Machine-learning estimates, not calculations

orthorhombic Cu3Sn(001) with a cubic ScPd3(100) overlayer by ML-estimated r2SCAN+rVV10 -> work of interfacial separation 3 J m-2
K(110) on top of rutile-structured ZnF2(110) by ML-estimated r2SCAN+rVV10 (remark: this method failed a lab check: a work of adhesion's change between two substrates) -> work of separation (WoS) 0.8 J m-2
orthorhombic CaH2(001) with an orthorhombic BaZnOS(110) overlayer by ML-estimated r2SCAN+rVV10 -> work of interfacial separation 1.4 J m-2
CsCl-type TmTl(111) with a hexagonal SrPd5(11-21) overlayer by ML-estimated r2SCAN+rVV10 -> work of interfacial separation 3.2 J m-2
P63/mmc Sc2O2S(0001) on F-43m CdSe(100) by ML-estimated r2SCAN+rVV10 -> work of interfacial separation 0.4 J m-2
Pm-3m Ti3InN(100) on I-42m Cu2CdSiTe4(001) by ML-estimated r2SCAN+rVV10 (remark: this method failed a lab check: work of separation) -> work of interfacial separation 2.2 J m-2
Pmn21 Cu2CdGeS4(110) on P63mc ZnO(10-10) by ML-estimated r2SCAN+rVV10 -> work of interfacial separation 0.6 J m-2
Cmcm VB(010) on Pm-3m Fe4N(100) by ML-estimated r2SCAN+rVV10 -> work of interfacial separation 5.7 J m-2